Within ML-r2SCAN+U, the (310) surface of tetragonal Cu(NO3)2 (I41/a) is found to have an ionization energy of 7.85 eV.
monoclinic Bi24HfSb7Se48 (Cm) was studied in ML-r2SCAN+rVV10, where its estimated VBM–CBM gap equals 0.00 eV.
Within ML-r2SCAN with HSE06's shift, amorphous In85W10As5 oxide (remark: a learned potential made the glass; this method failed a lab check) is found to have an estimated Tauc band gap of 2.80 eV.
Within ML-r2SCAN meta-GGA, hexagonal ScCuIn (P-6m2) is found to have a bulk resistivity at room temperature of 23.0 μΩ·cm.
the MgCO3(10−14)/Au(001) interface was studied in ML-r2SCAN+rVV10 with HSE06 band edges, where its electron barrier height equals 3.32 eV.
W3Zr on amorphous HfSiO4 with 2 O/nm² between them was studied in ML-r2SCAN meta-GGA (remark: a learned potential made the glass), where its work of adhesion Wad for rigid separation equals 2.15 J m⁻².
SrGa5Ni2Ag2 (I4mm) was studied in ML-r2SCAN meta-GGA, where its incompressibility equals 85 GPa.
the IrO2(100)/La(001) interface was studied in ML-r2SCAN+rVV10 (remark: this method failed a lab check), where its reversible work per unit area to separate the interface into two free surfaces equals 5.21 J m⁻².
As21Ga8Se71 glass was studied in ML-HSE06 hybrid DFT (remark: a learned potential made the glass), where its estimated band gap Eg excluding band-tail states equals 2.01 eV.
A neutral S vacancy in K2ScCrS4 (P2/m) (S-rich) was studied in ML-r2SCAN meta-GGA, where its defect formation enthalpy ΔHf equals 3.73 eV.
Within ML-r2SCAN+rVV10, 63PbO–37GeO2 glass (mol%) (remark: a learned potential made the glass) is found to have a mass density of 7.07 g/cm^3.
Si0.74Al0.26O0.994N0.584 glass was studied in ML-r2SCAN meta-GGA (remark: a learned potential made the glass), where its per-atom formation energy equals -2.18 eV atom⁻¹.